Calculated results with some random noise added

approximate DFT-HSE06 gives a zirconium–hafnium defect pair (Zr_Al–Hf_Al) in corundum (alumina) a binding energy Eb for Hf_Al[0] + Zr_Al[0] → (Hf_Al-Zr_Al)[0] (positive means attraction) of 1.35 eV.

approximate DFT-HSE06 gives a hydrogen–silver defect pair (H_i–Ag_Si) in silicon-I a binding energy Eb for Ag_Si[0] + H_i[-1] → (Ag_Si-H_i)[-1] (positive means attraction) of 1.65 eV.

approximate DFT-HSE06 predicts that a silicon–sulfur defect pair (Si_Ga–S_As) in zinc blende gallium arsenide has a binding energy Eb for S_As[+1] + Si_Ga[+1] + e⁻ → (S_As-Si_Ga)[+1] (positive means attraction) of -0.16 eV.

approximate DFT-HSE06 gives a hafnium–carbon defect pair (Hf_Si–C_O) in alpha-quartz silica (space group No. 154) a binding energy Eb for C_O[0] + Hf_Si[0] → (C_O-Hf_Si)[0] (positive means attraction) of -0.26 eV.

approximate DFT-HSE06 predicts that Si on La's site next to interstitial O in hexagonal La2O3 (space group P-3m1) has a binding energy Eb for Si_La[+1] + O_i[+1] → (Si_La-O_i)[+2] (positive means attraction) of 0.81 eV.

approximate DFT-HSE06 gives a tin–carbon defect pair (Sn_Hf–C_O) in m-hafnium oxide a binding energy Eb for C_O[+2] + Sn_Hf[0] → (C_O-Sn_Hf)[+2] (positive means attraction) of 1.6 eV.

approximate DFT-HSE06 gives a sulfur–boron defect pair (S_Ge–B_Ge) in diamond-cubic germanium (space group No. 227) a binding energy Eb for B_Ge[-1] + S_Ge[+1] → (B_Ge-S_Ge)[0] (positive means attraction) of 0.33 eV.

approximate DFT-HSE06 gives a sulfur–beryllium defect pair (S_O–Be_Ga) in monoclinic gallium oxide a binding energy Eb for Be_Ga[-1] + S_O[0] → (Be_Ga-S_O)[-1] (positive means attraction) of 0.48 eV.

approximate DFT-HSE06 gives Nb on Zr's site next to interstitial F in monoclinic ZrO2 (space group P21/c) (remark: Nb_Zr–F_i(+2) can rearrange into a lower defect; Nb_Zr–F_i(+2) is lower with its parts further apart; Nb_Zr–F_i can rearrange into a lower defect; the host may rearrange around Nb_Zr–F_i(+2)) a (+2/+1) charge transition level below the CBM of 4.28 eV.

approximate DFT-r2SCAN predicts that V_Cd-mediated Na_Cd diffusion in zinc blende cadmium telluride (triply negative) (remark: The guest and the vacancy have formal charges of one sign, so they may repel, and be kept together only by the definition; In r2SCAN a form with the empty site further from the guest, or the host further rearranged, lies up to 0.2 eV below the lowest compact form) has a migration barrier in all three dimensions of 1.57 eV.

approximate DFT-HSE06 gives Be on Al's site next to Ti on Al's site in wurtzite AlN (space group P63mc) a binding energy Eb for Be_Al[-1] + Ti_Al[0] → (Be_Al-Ti_Al)[-1] (positive means attraction) of -0.03 eV.

approximate DFT-HSE06 gives B on C's site next to a vacancy of Si in 4H-SiC (space group P63mc) (remark: B_C–v_Si can rearrange into a lower defect; v_Si can rearrange into a lower defect) a binding energy Eb for B_C[+1] + V_Si[0] + 2 h⁺ → (B_C-V_Si)[+3] (positive means attraction) of 2.1 eV.